compound, symmetry, case, theory, remark, result
GaSb–Mg₀.₆Zr₀.₄O₁.₄ interface, -, -, ML-r²SCAN with hybrid band edges, a learned potential made the glass; this method failed a lab check, conduction-band edge of the insulator above that of the semiconductor 2.20 eV
Ca₃Fe₄O₉, "Cmm2, No. 35", Mn interstitial, "an ML model of the study of a defect (r²SCAN, against HSE06's band edges)", further charges may be stable, "defect formation energy E_f (EF at midgap, most favorable chemical potentials) 1.17 eV"
AgTi₂Te₄, "P1̄, No. 2", -, ML-r²SCAN+rVV10, -, bulk modulus K 45.7 GPa
YPt₃(111) slab, "Pm3̄m, No. 221", -, an ML model of the study of adsorption in HSE06+D4 (starting from r²SCAN's structures), -, adsorption energy of hydrogen from HSE06 with the D4 dispersion correction -1.04 eV
Ba₄AsSTe, "Cmcm, No. 63", -, ML-HSE06, -, estimated band gap 0.00 eV
film of GaAs(110) on Tm₂O₂S(011̄1), -, -, ML-r²SCAN+rVV10 with HSE06 band edges, 4f levels left out, valence-band edge of the film above that of the substrate 1.78 eV
GaMo₅P₂, "P4̄m2, No. 115", -, ML-r²SCAN, -, G-modulus 121 GPa
K3NiU2O9, P-3m1, -, ML-r²SCAN+U, -, estimated band gap 0.29 eV
CuCd₂BSe₄(201) slab, "Cm, No. 8", -, ML-RPBE, -, γ_surf 0.11 J/m²
IrO₂(100) on an InF₃(101̄4) substrate, -, -, ML-r²SCAN+rVV10 with HSE06 band edges, this method failed a lab check, electron barrier height 1.68 eV
Ba₆SrZr(BO₃)₆, "R3̄, No. 148", In at the Zr position, ML-HSE06, further charges may be stable, (0/-) level relative to the valence band maximum 0.65 eV
Sr₃SbHN₁₂F₂, "C2/m, No. 12", -, ML-r²SCAN, -, G-modulus 17.0 GPa
PdP(100) slab, "Pbca, No. 61", -, ML-r²SCAN, -, γ_surf 0.76 J/m²
non-crystalline Zr-Ta-Hf-O (cation ratio Zr:Ta:Hf = 35:33:32), -, -, ML-r²SCAN+rVV10, a learned potential made the glass, E-modulus 125 GPa
C₁₀H₁₂As₂O₃S, "P1̄, No. 2", -, ML-r²SCAN+rVV10, -, hole effective mass 7.1 m_e
Sr₃WO₆ (tristrontium tungstate), "R3̄, No. 148", "neutral vacant O site, at the O-rich extreme", ML-r²SCAN+rVV10, -, formation energy 6.28 eV